Surrogate-model predictions

At the estimated HSE level, scandium on the hafnium site next to nitrogen on the oxygen site in monoclinic HfO2 (P2_1/c) (remark: shallow levels aren't counted) shows a transition level above valence band (+1/-2) of 2.12 eV.